Surrogate-model predictions

| Formula | Space group | System | Method | Result |
|---|---|---|---|---|
| BAs | F-43m | Nb migration by the vacancy mechanism, zinc-blende, on B's site, paired with a vacancy of B, charge -2 | ML-r2SCAN | kinetic barrier to long-range diffusion 3.58 eV |
| C | Fd-3m | interstitially diffusing S, q = -2, diamond-cubic | surrogate HSE06 | hopping barrier for long-range diffusion 4.03 eV |
| polar orthorhombic HfO2 | - | P_O–V_O pair [+1] | ML-estimated HSE06 | energy barrier for diffusion (excluding formation) 1.75 eV |
| YOF | R-3m | interstitial Bi atoms [+1], rhombohedral | ML-predicted r2SCAN | migration barrier 1.62 eV |
| YF3 | Pnma | diffusing S interstitials in the 0 charge state, orthorhombic | ML-estimated r2SCAN | long-range migration barrier 0.55 eV |